# Learned estimates of DFT results for materials that may not exist

Compound  Functional  Remark  CBM of the second layer relative to the first layer [eV]
Al0.8125Ga0.1875As0.9375P0.0625/InAlAs (75% In), pseudomorphic on InP(110)  ML-HSE06+SOC  this method failed a lab check  -0.47
SiSn (9.375% Sn)/SiGe (25% Ge), pseudomorphic on Si0.8125Ge0.1875(110)  ML-HSE06+SOC  this method failed a lab check  0.16
Al0.5Ga0.5As0.25Sb0.75/GaSb, pseudomorphic on GaSb(001)  ML-HSE06+SOC  this method failed a lab check  -0.20
InAlAs (43.75% In)/InGaAs (87.5% In), pseudomorphic on GaAs(001)  ML-HSE06+SOC  this method failed a lab check  -0.79
Zn0.8125Cd0.1875S0.625Se0.375/Si on Si(001)  ML-HSE06+SOC  this method failed a lab check  -0.16
GaAs0.1875Sb0.8125/AlAs on InP(110)  ML-HSE06+SOC  this method failed a lab check  0.02
InP/Al0.5625Ga0.4375Sb on InP(001)  ML-HSE06+SOC  this method failed a lab check  0.59
AlGaAs (12.5% Al)/AlGaAs (68.75% Al), pseudomorphic on GaAs(001)  ML-HSE06+SOC  this method failed a lab check  0.18
InAs/In0.25Ga0.75Sb on InP(001)  ML-HSE06+SOC  this method failed a lab check  0.89
In0.25Al0.375Ga0.375P/In0.25Al0.375Ga0.375As0.1875Sb0.8125, pseudomorphic on GaAs(001)  ML-HSE06+SOC  this method failed a lab check  0.02
AlGaN (56.25% Al)/InAlN (25% In), pseudomorphic on AlN(0001)  ML-HSE06+SOC  this method failed a lab check  -0.76
In0.5Al0.125Ga0.375As0.125Sb0.875/In0.875Al0.125As0.125Sb0.875 on In0.5Al0.125Ga0.375As0.125Sb0.875(001)  ML-HSE06+SOC  this method failed a lab check  0.00
InGaAs (18.75% In)/In0.75Al0.125Ga0.125P, pseudomorphic on GaAs(001)  ML-HSE06+SOC  this method failed a lab check  0.26
AlGaAs (12.5% Al)/AlGaAs (62.5% Al), pseudomorphic on GaAs0.625Sb0.375(001)  ML-HSE06+SOC  this method failed a lab check  0.37
ZnS0.5Te0.5/AlAs0.1875P0.8125 on GaAs(001)  ML-HSE06+SOC  this method failed a lab check  -0.60
Zn0.75Mg0.25S0.4375Te0.5625/Hg0.1875Cd0.8125S on InP(001)  ML-HSE06+SOC  this method failed a lab check  -1.27
Al0.125Ga0.875As0.125Sb0.875/In0.5Al0.5As0.8125P0.1875 on In0.25Al0.75As(001)  ML-HSE06+SOC  this method failed a lab check  -0.19
AlAsP (18.75% P)/In0.25Ga0.75As0.9375Sb0.0625, pseudomorphic on GaAs(001)  ML-HSE06+SOC  this method failed a lab check  -0.26
AlGaAs (75% Al)/Al0.5625Ga0.4375As0.8125Sb0.1875, pseudomorphic on GaAs0.1875Sb0.8125(001)  ML-HSE06+SOC  this method failed a lab check  0.06
AlN/CdZnO (25% Cd), pseudomorphic on GaN(10−10)  ML-HSE06+SOC  this method failed a lab check  -1.58
InGaAs (43.75% In)/In0.6875Ga0.3125As0.4375P0.5625, pseudomorphic on InP(001)  ML-HSE06+SOC  this method failed a lab check  0.16
Zn0.5Cd0.375Mg0.125S/Ge, pseudomorphic on In0.432Ga0.568As(110)  ML-HSE06+SOC  this method failed a lab check  -0.17
In0.375Ga0.625As0.875Sb0.125/InAlAs (31.25% In), pseudomorphic on InP(001)  ML-HSE06+SOC  this method failed a lab check  0.76
In0.5625Al0.4375As0.25P0.75/InGaP (68.75% In), pseudomorphic on InP(001)  ML-HSE06+SOC  this method failed a lab check  -0.38